Estimated by a model fitted to DFT

With estimated r2SCAN+rVV10, we obtain for cubic InTe(110)/cubic LaPt2(110) an ideal work of separation (W_sep) of 1.98 J/m².

With estimated r2SCAN+rVV10, we obtain for trigonal SrGeTeO6(0001)/monoclinic SnNb2O6(001) an ideal work of separation (W_sep) of 0.63 J/m².

Calculations on tetragonal Mo5Si3(101)/cubic LiZn(110) with estimated r2SCAN+rVV10 yield an ideal work of separation (W_sep) of 2.6 J/m².

With estimated r2SCAN+rVV10, we obtain for monoclinic Ir4Si5(001)/SnSe(010) (Cmcm) (remark: this method failed a lab check: work of separation) an ideal work of separation (W_sep) of 1.03 J/m².

With estimated r2SCAN+rVV10, we obtain for R-3c InF3(0001) on P3121 AlPO4(0001) an ideal work of separation (W_sep) of 2.27 J/m².

Calculations on orthorhombic AlGaN2(100) [wurtzite (11-20)]/orthorhombic K2SO4(100) with estimated r2SCAN+rVV10 yield an ideal work of separation (W_sep) of 0.64 J/m².

With estimated r2SCAN+rVV10, we obtain for tetragonal MnPd(110)/tetragonal AlInP2(100) [zincblende (110)] (remark: this method failed a lab check: work of separation) an ideal work of separation (W_sep) of 1.93 J/m².

With estimated r2SCAN+rVV10, we obtain for monoclinic Pt3Si(11-1)/hexagonal Co(0001) an ideal work of separation (W_sep) of 3.82 J/m².

With estimated r2SCAN+rVV10, we obtain for cubic ZrRh3(110)/cubic VN(100) an ideal work of separation (W_sep) of 3.13 J/m².

With estimated r2SCAN+rVV10, we obtain for tetragonal RuO2(110)/tetragonal CoF2(100) (remark: this method failed a lab check: work of separation) an ideal work of separation (W_sep) of 0.79 J/m².

Calculations on the Pt(111)/Ti-terminated Ti5Si3(10−11) (Mn5Si3 structure) interface with estimated r2SCAN+rVV10 (remark: this method has passed no lab check, and failed one on pairs that react) yield a separation work of 5.42 J/m².

With estimated r2SCAN+rVV10, we obtain for tetragonal ZrO2(100)/rhombohedral B6P(10-11) an ideal work of separation (W_sep) of 1.79 J/m².